Estimated by a model fitted to DFT

formula	symmetry	system	theory	energy released by the reaction I_O(+4) + Sc_Hf(+1) → I_O–Sc_Hf(+5) [eV]
polar orthorhombic HfO2	Pca21	substitutional iodine on the oxygen sublattice paired with scandium replacing a hafnium atom	ML-HSE06	1.49